Properties predicted by machine learning (not first-principles results):

A neutral missing Se atom (V_Se) in Cs2Rb3Li3BaMgZn2As4Se4 [#2] (Se-rich) was studied in ML-r²SCAN, where its formation energy E_f equals 4.29 eV.
A neutral missing Si atom (V_Si) in BaNi2Si2 [#139] (Si-rich) was studied in ML-r²SCAN, where its formation energy E_f equals 2.17 eV.
A neutral missing Sm atom (V_Sm) in SmAu3Al7 [#167] (Sm-rich) was studied in ML-r²SCAN, where its formation energy E_f equals 4.18 eV.
Within ML-r²SCAN+rVV10, a neutral Se vacancy in Be2SnTe2Se [R3m] (Se-rich) is found to have a formation energy E_f of 3.93 eV.
Within ML-r²SCAN, a neutral Rh vacancy in ThRhPd [P63/mmc] (Rh-rich) is found to have a formation energy E_f of 1.40 eV.
Within ML-r²SCAN+U, a neutral O vacancy in TlLa2TaO6 [P21/c] (O-rich) is found to have a formation energy E_f of 5.80 eV.
A neutral Ge vacancy in Co2Ge [Pnnm] (Ge-rich) was studied in ML-r²SCAN, where its formation energy E_f equals 1.73 eV.
A neutral missing Ti atom (V_Ti) in TiGa2 [#141] (Ti-rich) was studied in ML-r²SCAN, where its formation energy E_f equals 1.84 eV.
A neutral S vacancy in As2Mg2S5 [P-3m1] (S-rich) was studied in ML-HSE06+D3, where its formation energy E_f equals 1.33 eV.
Within ML-r²SCAN, a neutral missing O atom (V_O) in Ba3Ti3O8 [#12] (O-rich) is found to have a formation energy E_f of 5.99 eV.
Within ML-r²SCAN, a neutral missing Rh atom (V_Rh) in MoRh [#51] (Rh-rich) is found to have a formation energy E_f of 3.24 eV.
A neutral P vacancy in ScBe4C2P [R3m] (P-rich) was studied in ML-r²SCAN, where its formation energy E_f equals 3.33 eV.